Estimates for ideal, clean interfaces

1. ZrTe3 (10-1)/Bi (0001) junction: ML-estimated r²SCAN+rVV10 work of separation 0.42 J/m²